Properties predicted by machine learning for materials that may not exist

Sc2NbVRuN in I-4m2 / ML-r²SCAN / shear modulus of elasticity 78 GPa
Tl2PdBr2Cl2 in Cmmm / ML-r2SCAN+rVV10 / bulk modulus K 21.0 GPa
Sn/BP(001) contact / ML-r²SCAN / γ_int 0.88 J m-2
Lu15Te16RuO48 in R3 / ML-r²SCAN / formation enthalpy -2.29 eV per atom
CuAu(101)–andalusite-structured Al2SiO5(001) interface / ML-r2SCAN+rVV10 with HSE06 band edges / φBn 3.89 eV
CaMnF5 in C2/c, (11-2) surface, from the bulk band edges / ML-HSE06 / ionisation energy 8.35 eV
a-(Al2O3)0.265(ZnO)0.529(In2O3)0.125(Na2O)0.081 / ML-r2SCAN+rVV10 (remark: a learned potential made the glass) / density 4.54 g/cm³
Fr2SrMnBr6 in P-31m / ML-r2SCAN+U+rVV10 / effective mass (holes) 4.2 m₀
crystalline AlMoC2 on amorphous Al2O3 / ML-r²SCAN (remark: a learned potential made the glass; this method failed a lab check) / EWF 3.79 eV
TlGe3TaO9 in P-6c2, (11-20) surface / ML-r²SCAN / ionisation energy 6.83 eV
SrBeS2 in Pmc2_1, (100) surface / ML-r2SCAN+rVV10 / specific surface energy 0.68 J m-2
Li3Rh4AgCd4La4 in P4/mmm, (110) surface / an ML model of the study of adsorption in HSE06 (starting from r2SCAN's structures) / E_ads of OH (HSE06) -1.58 eV
MnO in Imm2, (010) surface / ML-r²SCAN / specific surface energy 0.97 J m-2
In2SnSe in R3m / ML-r2SCAN+rVV10 / formation enthalpy -0.23 eV per atom
a-(TeO2)0.864(Lu2O3)0.136 / ML-r2SCAN+rVV10 (remark: a learned potential made the glass) / ΔEf -1.66 eV per atom
K3Na5In3Pd in P-6m2 / ML-r²SCAN / formation enthalpy -0.14 eV per atom